Estimated by a model fitted to DFT

ML-r2SCAN+rVV10 gives the cubic C(111)/BiF3(010) interface a separation work of 0.91 J/m^2.
ML-r2SCAN+rVV10 gives the Ti3O(10-11)/NiGe(001) interface a separation work of 3.85 J/m^2.
ML-r2SCAN+rVV10 gives the orthorhombic SrZrO3(001)/XeF4(10-2) interface a separation work of 2.81 J/m^2.
ML-r2SCAN+rVV10 gives the PrPt2(110)/CaTiO3(010) interface (remark: this method failed a lab check: work of separation) a separation work of 2.27 J/m^2.
ML-r2SCAN+rVV10 predicts that the BP(111)B/Li2Te(110) interface has a separation work of 0.74 J/m^2.
ML-r2SCAN+rVV10 predicts that the WC(10-10)/MgBe2N2(10-11) interface (remark: this method failed a lab check: work of separation) has a separation work of 1.05 J/m^2.
ML-r2SCAN+rVV10 gives the α-W(100)/BPO4(100) interface (remark: this method failed a lab check: work of separation) a separation work of 1.02 J/m^2.
ML-r2SCAN+rVV10 predicts that the TiIr3(100)/TaB2(10-11) interface has a separation work of 4.58 J/m^2.